Machine-learning estimates for materials that may not exist (not calculations).

TbSnAg (space group #63), single Ag ↔ Sn site swap, charge: 0 by ML-r2SCAN meta-GGA => energy required to interchange two atoms on nearby lattice sites 1.34 eV
LaSb (space group Cmcm), Sb and La on each other's sites, charge: 0 by ML-r2SCAN meta-GGA => energy required to interchange two atoms on nearby lattice sites 5.36 eV
ErV4Al8 (space group I4/mmm), Er and V on each other's sites, charge: 0 by ML-r2SCAN meta-GGA => energy required to interchange two atoms on nearby lattice sites 2.31 eV
Ti5Ho4Al (space group #123), single Al ↔ Ho site swap, charge: 0 by ML-r2SCAN meta-GGA => energy required to interchange two atoms on nearby lattice sites 1.06 eV
Pd6B3Sn (space group P21/m), B and Sn on each other's sites, charge: 0 by ML-r2SCAN meta-GGA => energy required to interchange two atoms on nearby lattice sites 2.20 eV
TiV3O8 (space group #71), single V ↔ Ti site swap, charge: 0 by ML-r2SCAN meta-GGA => energy required to interchange two atoms on nearby lattice sites -0.11 eV
Ba2SrBi2 (space group #36), single Sr ↔ Ba site swap, charge: 0 by ML-r²SCAN+rVV10 => energy required to interchange two atoms on nearby lattice sites 0.19 eV
LiNbAl4C6 (space group #71), single C ↔ Nb site swap, charge: 0 by ML-r2SCAN meta-GGA => energy required to interchange two atoms on nearby lattice sites 5.48 eV
MgAs2 (space group #98), single As ↔ Mg site swap, charge: 0 by ML-r²SCAN+rVV10 => energy required to interchange two atoms on nearby lattice sites 2.50 eV
InIr3 (space group #221), single Ir ↔ In site swap, charge: 0 by ML-r2SCAN meta-GGA => energy required to interchange two atoms on nearby lattice sites 0.87 eV
GePd2O3 (space group #54), single Pd ↔ Ge site swap, charge: 0 by ML-r²SCAN+rVV10 => energy required to interchange two atoms on nearby lattice sites 3.31 eV
Ca4Pt (space group #64), single Pt ↔ Ca site swap, charge: 0 by ML-r2SCAN meta-GGA => energy required to interchange two atoms on nearby lattice sites 3.07 eV